- In in Ru at 600 K: ML-r2SCAN GB segregation free energy -0.7 eV
- Se in Mo at 600 K: ML-r2SCAN GB segregation free energy -1.5 eV
- arsenic in molybdenum at 600 K: ML-r2SCAN GB segregation free energy -1.2 eV
- selenium in palladium at 900 K: ML-r2SCAN GB segregation free energy -0.7 eV
- Se solute in hcp Co at 500 K: ML-r2SCAN GB segregation free energy -0.7 eV
- Au in Pt at 450 K: ML-r2SCAN GB segregation free energy -0.2 eV
- sodium in silver at 550 K: ML-r2SCAN GB segregation free energy -0.3 eV
- oxygen in ruthenium at 450 K: ML-r2SCAN GB segregation free energy -1.5 eV
- gold in titanium at 900 K: ML-r2SCAN GB segregation free energy -0.3 eV
- V in Mo at 400 K: ML-r2SCAN GB segregation free energy -0.1 eV
- scandium in nickel at 900 K: ML-r2SCAN GB segregation free energy -0.9 eV
- Zr in Ta at 600 K: ML-r2SCAN GB segregation free energy -0.5 eV
- sodium in rhodium at 400 K: ML-r2SCAN GB segregation free energy -0.8 eV
- Mo solute in hcp Co at 800 K: ML-r2SCAN GB segregation free energy -0.2 eV
- O in Al at 900 K: ML-r2SCAN GB segregation free energy -0.3 eV
- nitrogen in nickel at 450 K: ML-r2SCAN GB segregation free energy -0.9 eV
- arsenic in copper at 650 K: ML-r2SCAN GB segregation free energy -0.6 eV
- Sb in Ag at 550 K: ML-r2SCAN GB segregation free energy -0.2 eV
- ruthenium in iridium at 850 K: ML-r2SCAN GB segregation free energy -0.1 eV
- manganese in tantalum at 650 K: ML-r2SCAN GB segregation free energy -0.7 eV
- rhenium in palladium at 900 K: ML-r2SCAN GB segregation free energy -0.2 eV
- Bi in Cu at 450 K: ML-r2SCAN GB segregation free energy -1.0 eV
- oxygen in nickel at 800 K: ML-r2SCAN GB segregation free energy -1.3 eV
- magnesium in nickel at 700 K: ML-r2SCAN GB segregation free energy -0.6 eV